Machine-learning estimates, not calculations

cubic ScPt(110)/cubic RuSi(110) stack by ML-predicted r2SCAN+rVV10 (remark: this method failed a lab check: work of separation) => W_sep 3.68 J/m²
MAX-phase Ti2GaN(0001)/cubic TiW(110) [bcc (110)] stack by ML-predicted r2SCAN+rVV10 => W_sep 4.83 J/m²
orthorhombic TiSi(210)/monoclinic CoGe(100) stack by ML-predicted r2SCAN+rVV10 => W_sep 2.89 J/m²
chalcopyrite AgGaTe2(110)/tetragonal SnO2(101) stack by ML-predicted r2SCAN+rVV10 => W_sep 0.73 J/m²
orthorhombic Nb5B6(010)/hexagonal LaGa2(10-11) stack by ML-predicted r2SCAN+rVV10 => W_sep 2.97 J/m²
hexagonal Tm(0001)/orthorhombic PbBr2(001) stack by ML-predicted r2SCAN+rVV10 (remark: this method failed a lab check: work of separation) => W_sep 1.88 J/m²
Pm-3n V3Si(100) on R-3m MgCN2(11-20) by ML-predicted r2SCAN+rVV10 (remark: this method failed a lab check: work of separation) => W_sep 1.28 J/m²
orthorhombic Y3Ge5(001)/hexagonal Ho(10-10) stack by ML-predicted r2SCAN+rVV10 => W_sep 2.59 J/m²
P63mc CdS(11-20) on Fm-3m BaTe(100) by ML-predicted r2SCAN+rVV10 => W_sep 0.82 J/m²
cubic HfN(100)/tetragonal Sn(110) stack by ML-predicted r2SCAN+rVV10 => W_sep 1.52 J/m²
Fdd2 Y3Ge5(001) on P63/mmc Ti3SiC2(0001) by ML-predicted r2SCAN+rVV10 => W_sep 3.43 J/m²
Ni(001) on N-terminated δ-MoN-structured MoN(11−20) by ML-predicted r2SCAN+rVV10 (remark: this method has passed no lab check, and failed one on pairs that react) => W_sep 2.66 J/m²
P42/mnm TaO2(100) on R-3 Pd20Te7(11-20) by ML-predicted r2SCAN+rVV10 => W_sep 0.73 J/m²
fcc Co(100)/tetragonal W2B(211) stack by ML-predicted r2SCAN+rVV10 => W_sep 5.03 J/m²
trigonal TiSe2(0001)/trigonal PtSe2(0001) stack by ML-predicted r2SCAN+rVV10 => W_sep 0.32 J/m²
hexagonal Cr2AlC(0001)/tetragonal PbClF(001) stack by ML-predicted r2SCAN+rVV10 (remark: this method failed a lab check: work of separation) => W_sep 1.01 J/m²
marcasite-type NiSb2(101)/hexagonal FeSn(0001) stack by ML-predicted r2SCAN+rVV10 => W_sep 1.99 J/m²
P63/mmc Co(0001) on Pm-3m TmAu(100) by ML-predicted r2SCAN+rVV10 => W_sep 3.49 J/m²
rhombohedral LaCuO3(11-20)/monoclinic LaTaO4(100) stack by ML-predicted r2SCAN+rVV10 (remark: this method failed a lab check: work of separation) => W_sep 1.47 J/m²
CrB-type NiB(111)/trigonal Sb2Te(0001) stack by ML-predicted r2SCAN+rVV10 => W_sep 1.04 J/m²
Fm-3m HoAs(100) on I23 Bi12GeO20(110) by ML-predicted r2SCAN+rVV10 (remark: this method failed a lab check: work of separation) => W_sep 1.04 J/m²
cubic SrHg(110)/trigonal CaMg2Sb2(0001) stack by ML-predicted r2SCAN+rVV10 (remark: this method failed a lab check: work of separation) => W_sep 0.94 J/m²
hexagonal WC(10-10)/L12 HfIr3(100) stack by ML-predicted r2SCAN+rVV10 => W_sep 6.6 J/m²
fcc Cu(110)/cubic BeS(100) stack by ML-predicted r2SCAN+rVV10 (remark: this method failed a lab check: work of separation) => W_sep 1.49 J/m²